{"formula": "BiRuO4", "sg": "C2/c", "case": "at 300 K", "xc": "ML-r2SCAN meta-GGA", "frequency below which heat is carried (50%) [cm-1]": 56.4}